Machine-learning estimates, not calculations

| formula | method | remark | ideal work of separation (W_sep) [J m-2] |
|---|---|---|---|
| film of cubic Laves phase MgCu2(111) on CdI2-type PdTe2(0001) | ML-predicted r²SCAN+rVV10 | - | 1.71 |
| film of NaCl-type PaN(111) on cuprite Cu2O(111) | ML-predicted r²SCAN+rVV10 | this method failed a lab check: work of separation | 4.46 |
| Pnma PtSi(101) on P6/mmm YbSi2(10-11) | ML-predicted r²SCAN+rVV10 | - | 2.26 |
| film of cubic LaNi2(100) on orthorhombic NdBO3(101) | ML-predicted r²SCAN+rVV10 | this method failed a lab check: work of separation | 1.49 |
| film of face-centered cubic Pd(111) on hexagonal ScTe(10-10) | ML-predicted r²SCAN+rVV10 | - | 1.94 |
| film of cubic Ir(100) on cubic CsF(100) | ML-predicted r²SCAN+rVV10 | this method failed a lab check: work of separation | 0.45 |
| film of bct In(101) on orthorhombic AlO2H(100) | ML-predicted r²SCAN+rVV10 | this method failed a lab check: work of separation | 0.3 |
| film of hexagonal NbN(10-10) on tetragonal TaRu(101) | ML-predicted r²SCAN+rVV10 | - | 3.52 |